Crystal; Functional; Result
Al0.625Ga0.375As/Zn0.3125Mg0.6875S0.5Se0.5 heterostructure (substrate: GaAs(110)); ML-HSE06 + spin-orbit coupling; estimated energy gap of Al0.625Ga0.375As 1.96 eV
AlAs/Al0.5Ga0.5As0.5625Sb0.4375 heterostructure (substrate: InP(001)); ML-HSE06 + spin-orbit coupling; estimated energy gap of AlAs 1.65 eV